Estimated by a model fitted to DFT

- Pm-3m SrMg(110) on Fm-3m Au(110): estimated r2SCAN+rVV10 work of separation 2.79 J m-2